Output of a DFT surrogate for real and hypothetical materials.

orthorhombic PtScGe2 [Immm, orthorhombic], neutral scandium vacancy, Sc-rich limit by ML-DFT-r2SCAN -> defect formation enthalpy ΔHf 3.0 eV